ML-HSE06 on a learned potential's paths predicts that vacancy-mediated Mg self-diffusion in Ga1 La1 Mg2 O5 (space group P2₁/c) (ion charge: 2, path: the easiest) has a migration barrier E_m of 1.65 eV.